| compound | space group | case | functional | remark | result |
|---|---|---|---|---|---|
| CdSc2S4 | Fd-3m | interstitial Sc, in the growth that favours it most | ML-r²SCAN with HSE06 band edges | further charges may be stable | formation energy with Fermi level in mid gap -0.1 eV |
| BeSnAsP | I212121 | Ni at the Sn position, growth conditions giving the lowest defect formation energy | ML-r²SCAN with HSE06 band edges | further charges may be stable | formation energy with Fermi level in mid gap 1.8 eV |
| Zn3MgPtO6 | R-3c | Mg vacancy defect, growth conditions giving the lowest defect formation energy | ML-r²SCAN with HSE06 band edges | further charges may be stable | formation energy with Fermi level in mid gap 0.9 eV |
| InGaAlSb3 | Imm2 | Si at the Ga position, growth conditions giving the lowest defect formation energy | ML-r²SCAN+rVV10 with HSE06 band edges | further charges may be stable | formation energy with Fermi level in mid gap 0.8 eV |
| CuCdSbSe3 | P213 | F on Se's site, in the growth that favours it most | ML-r²SCAN with HSE06 band edges | further charges may be stable | formation energy with Fermi level in mid gap 1.1 eV |
| MgS | R3m | C at the S position, growth conditions giving the lowest defect formation energy | ML-r²SCAN with HSE06 band edges | further charges may be stable | formation energy with Fermi level in mid gap 3.9 eV |
| Ca2Si | Pnma | Al at the Si position, growth conditions giving the lowest defect formation energy | ML-r²SCAN with HSE06 band edges | further charges may be stable | formation energy with Fermi level in mid gap 0.5 eV |
| Bi2Te3 | C2/m | interstitial B | an ML model of the study of a defect (r²SCAN+rVV10, against HSE06's band edges) | further charges may be stable | defect's formation energy in mid-gap, under the growth that favours it 1.6 eV |